# Predictions of a model fitted to DFT for possibly hypothetical materials (not calculations)

Task: estimate the ML-r2SCAN+rVV10 result for monoclinic Fr$_3$Ce$_2$YSe$_6$ (C2/m).
Answer: predicted energy gap 0.92 eV

Q: What does ML-r2SCAN with HSE06 band edges give for the point defect Va$_{Ge}$ in orthorhombic SrCu$_6$Ge$_2$S$_8$ (Pbcm) (growth conditions most conducive to defect formation) (remark: further charges may be stable)?
A: The formation energy ΔE$_f$ with the Fermi level at the center of the bandgap is 1.66 eV.

Q: What does ML-r2SCAN+rVV10 give for cubic Tl$_2$RaS$_2$ (P2$_1$3) (temp. 300 K)?
A: The κ$_L$ (isotopically pure) is 0.64 W/m-K.

Task: estimate the ML-HSE06 + spin-orbit coupling result for a GaAs/In$_x$Ga$_{1-x}$P (x = 0.8125) heterostructure, pseudomorphic on In$_{0.75}$Al$_{0.25}$As(001) (remark: this method failed a lab check).
Answer: barrier height for holes going from GaAs to In$_{0.8125}$Ga$_{0.1875}$P 0.51 eV

Task: estimate the ML-hybrid DFT (HSE06) result for orthorhombic EuDy$_2$Ti$_2$WRh$_6$ (Cmcm) (remark: 4f levels left out).
Answer: predicted energy gap 0.00 eV

Task: estimate the ML-DFT (r2SCAN) result for tetragonal Ba$_7$Sb$_3$O$_2$(112) surface (I4/mmm).
Answer: surface energy per unit area 0.40 J m-2

Task: estimate the ML-DFT (r2SCAN) result for Mg-doped Pt at 750 K.
Answer: grain-boundary segregation free energy ΔG$_{seg}$ 0.05 eV

Task: estimate the ML-hybrid DFT (HSE06) result for the (001) surface of Li2TiO3 (C2/c) (from the bulk band edges).
Answer: ionisation energy 5.11 eV

Task: estimate the ML-DFT (r2SCAN) result for amorphous Si69H19N12 at 2.355 g/cm³ (remark: a learned potential made the glass).
Answer: static dielectric constant 14.5

Q: What does ML-DFT (r2SCAN) give for a-Si$_{0.87}$La$_{0.13}$O$_{0.97}$N$_{0.65}$ (remark: a learned potential made the glass)?
A: The formation energy is -2.20 eV atom⁻¹.

Task: estimate the ML-r2SCAN+rVV10 result for monoclinic Ge$_6$Mo$_{12}$O$_{47}$Se (C2/c).
Answer: enthalpy of formation -1.94 eV atom⁻¹

Q: What does ML-r2SCAN+rVV10 with HSE06 band edges give for monolayer SnS on Zn(10-10) (remark: this method failed a lab check)?
A: The barrier height Φ$_{Bn}$ is 0.94 eV.

Task: estimate the ML-DFT (r2SCAN) result for an Al$_3$Sb electrode on amorphous SiO$_2$ (remark: a learned potential made the glass).
Answer: unrelaxed W$_{sep}$ 0.51 J m-2

Task: estimate the ML-DFT (r2SCAN) result for cubic FeMoIr$_6$Rh$_{14}$ (Pm-3m).
Answer: predicted energy gap 0.00 eV

Task: estimate the ML-r2SCAN with HSE06 band edges result for the interface between WB and Si(111), with Ca segregation (remark: this method failed a lab check).
Answer: barrier height Φ$_{Bn}$ 0.37 eV

Task: estimate the ML-r2SCAN with HSE06 band edges result for the point defect Li$_{Sr}$ in orthorhombic SrSO$_4$ (Pnma) (remark: further charges may be stable).
Answer: ε(-/0) − E$_v$ 1.58 eV

Q: What does ML-r2SCAN+rVV10 with HSE06 band edges give for the ML PdS$_2$/ZrSiSe interface (remark: this method failed a lab check)?
A: The barrier height Φ$_{Bn}$ is 0.92 eV.

Task: estimate the ML-DFT (r2SCAN) result for hexagonal BeMgCo(10-10) surface (P-62m).
Answer: surface energy per unit area 1.39 J m-2

Task: estimate the ML-r2SCANh result for SrVTeO6 (P312, trigonal) (remark: without LO-TO splitting).
Answer: highest-frequency Γ mode without LO–TO splitting 721 1/cm

Task: estimate the ML-DFT (r2SCAN) result for tetragonal MgSn$_2$Al (P4/mmm).
Answer: modulus of elasticity in shear 9.5 GPa

Task: estimate the ML-DFT (r2SCAN) result for tetragonal AlVO$_4$ (I-4) (remark: without LO-TO splitting).
Answer: highest-frequency Γ mode without LO–TO splitting 1035 1/cm

Q: What does ML-hybrid DFT (HSE06) give for a-MgO-Al$_2$O$_3$-Sc$_2$O$_3$-Ga$_2$O$_3$ (16.6 mol% Al$_2$O$_3$, 8.6 mol% Sc$_2$O$_3$ and 7.3 mol% Ga$_2$O$_3$, balance MgO) (remark: a learned potential made the glass)?
A: The predicted E$_g$ including tail states is 4.66 eV.

Q: What does ML-r2SCAN+rVV10 give for monoclinic La$_6$P$_2$SeS$_3$ (C2/m)?
A: The compression modulus is 82 GPa.

Task: estimate the ML-hybrid DFT (HSE06) result for the (010) surface of Cs2SnAs2 (Ibam) (from the bulk band edges).
Answer: ionisation energy 2.84 eV